{"compound": "MoZn2", "space_group": "Fd-3m, no. 227", "method": "ML-r²SCAN", "mean linear CTE at room temperature [ppm/°C]": 10.2}